In0.125Al0.25Ga0.625P0.125Sb0.875–In0.6875Al0.125Ga0.1875As heterointerface (substrate: InP(001))
functional: ML-HSE06 + spin-orbit coupling
remark: this method failed a lab check
conduction band discontinuity ΔE_c (positive if higher in In0.6875Al0.125Ga0.1875As): -0.9 eV

SnP2N4(1 0 0) surface in Cmm2, from the bulk band edges
functional: ML-DFT-HSE06
ionisation energy: 6.2 eV

Zn3Mg2Sr6Ba4O30 in P42/mnm
functional: ML-DFT-r2SCAN
shear modulus of elasticity: 46 GPa

GaAu11Ba in C2/m
functional: ML-DFT-r2SCAN
shear modulus of elasticity: 19 GPa

BiAlNi2Hf2 in I-42d
functional: ML-DFT-r2SCAN
clamped-ion dielectric permittivity ε(∞): 21

Cd (0001)/monolayer GaSe junction
functional: ML-r2SCAN+rVV10
rigid work of separation: 0.3 J/m2

amorphous Nb0.6Si0.4O1.67N0.42 on 4H-SiC
functional: ML-r2SCAN with hybrid band edges
remark: a learned potential made the glass; this method failed a lab check
conduction band offset (CBO, Nb0.6Si0.4O1.67N0.42 relative to 4H-SiC): 0.0 eV

Y3Sn4Ni2 in C2/m
functional: ML-DFT-r2SCAN
plasma frequency: 3.0 eV

NiY2N10 in Pbam
functional: ML-DFT-r2SCAN
shear modulus of elasticity: 27 GPa

non-crystalline Ga50Te23S27
functional: ML-r2SCAN+rVV10
remark: a learned potential made the glass
mass density (ρ): 4.6 g cm⁻³

In8PdSc2 in P4/mmm
functional: ML-DFT-r2SCAN
formation energy per atom: -0.4 eV/atom

β-Al0.75In0.5Ga0.75O3/β-Al1.5In0.5O3 on β-Ga2O3(−201)
functional: an ML model of a dielectric-dependent hybrid + spin-orbit coupling
remark: this method failed a lab check
valence band discontinuity ΔE_v (positive if higher in β-Al0.75In0.5Ga0.75O3): 0.4 eV

non-crystalline (SiO2)0.482(HfO2)0.471(La2O3)0.047
functional: ML-r2SCAN+rVV10
remark: a learned potential made the glass
mass density (ρ): 5.7 g cm⁻³

H-terminated diamond (111)–ErSi interface
functional: ML-r2SCAN with HSE06 band edges
remark: this method failed a lab check; 4f levels left out
E_c − E_F at the interface: 3.9 eV

CoGa2TiO6 in Pnnm, (211) surface
functional: ML-r2SCAN+U
ionisation energy: 6.1 eV

amorphous SiO2/HfO2 with an oxide layer of 75% V and 25% Ti
functional: ML-DFT-r2SCAN
remark: a learned potential made the glass; this method failed a lab check; the HfO2 is largely crystalline
threshold voltage shift: -0.22 V

6H-SiC (000-1)–Ti4P3 interface
functional: ML-DFT-r2SCAN
energy per unit interface area: 2.0 J/m2

W4SrSi in P6/mmm
functional: ML-DFT-r2SCAN
shear modulus of elasticity: 72 GPa

SrTa4O6 in P4/mmm, neutral O vacancy, O-rich
functional: ML-DFT-r2SCAN
ΔE_f: 5.8 eV

non-crystalline Ge23As24Te53
functional: ML-r2SCAN+D3
remark: a learned potential made the glass
formation energy per atom (ΔE_f): 0.1 eV/atom

non-crystalline (Bi2O3)0.379(GeO2)0.428(ZrO2)0.193
functional: ML-r2SCAN+rVV10
remark: a learned potential made the glass
Young's modulus E: 58 GPa

non-crystalline Si0.56Sr0.34Al0.1O0.495N0.743
functional: ML-r2SCAN with HSE06's shift
remark: a learned potential made the glass; this method failed a lab check
estimated E_g (Tauc): 4.3 eV

non-crystalline Y0.53Hf0.36Al0.11O0.672N0.672
functional: ML-r2SCAN with HSE06's shift
remark: a learned potential made the glass; this method failed a lab check
estimated E_g (Tauc): 3.3 eV

ScTi2O5 in Cc
functional: ML-r2SCAN+U
shear modulus of elasticity: 79 GPa

Ba0.5Pb0.5TiO3–K0.5Ag0.5NbO3 heterointerface (substrate: KTa0.5Nb0.5O3(001))
functional: an ML model of a dielectric-dependent hybrid + spin-orbit coupling
remark: this method failed a lab check
conduction band discontinuity ΔE_c (positive if higher in K0.5Ag0.5NbO3): -0.4 eV

Zn3Au2Ni2 in Pmm2
functional: ML-DFT-r2SCAN
compression modulus: 150 GPa

NiGe (011)/Pd (111) interface
functional: ML-r2SCAN+rVV10
remark: this method failed a lab check
work of separation W_sep: 3.2 J/m2

CaAl2O7B2 in R-3c, migration of the Ca interstitial, ion charge: 2, path: the easiest
functional: ML-r2SCAN on a learned potential's paths
migration energy: 1.1 eV

SiGe/a-Sm0.7Al0.3O1.5 interface
functional: ML-r2SCAN with hybrid band edges
remark: a learned potential made the glass; this method failed a lab check; 4f levels left out
conduction band offset (CBO, Sm0.7Al0.3O1.5 relative to SiGe): 2.2 eV

Li2Ge2Te3 in C2/m
functional: ML-DFT-HSE06
estimated energy gap: 0.9 eV

ScCuBaTe2Se in Cmcm, point defect Mg_Cu
functional: ML-DFT-HSE06
remark: further charges may be stable
charge-state transition level (0/1+) referenced to the VBM: 1.0 eV

PtCuMn9F30 in P-1
functional: ML-r2SCAN+U
effective mass of holes: 4 m_0